Output of a DFT surrogate for known or invented materials (not simulated directly):

Calculations on the largely disordered Ta3Sr/a-Al2O3 interface with ML-DFT (r2SCAN) (remark: a learned potential made the glass; this method failed a lab check) yield a WF_eff of 3.26 eV.
With ML-DFT (r2SCAN), we obtain for the crystalline Mo3PbC4/a-Al2O3 interface (remark: a learned potential made the glass; this method failed a lab check) a WF_eff of 4.21 eV.